Compound, Functional, Remark, Electron barrier [eV]
amorphous Ga0.8La0.2O1.29N0.14 on GaN, ML-r2SCAN with hybrid band edges, a learned potential made the glass; this method failed a lab check, 0.8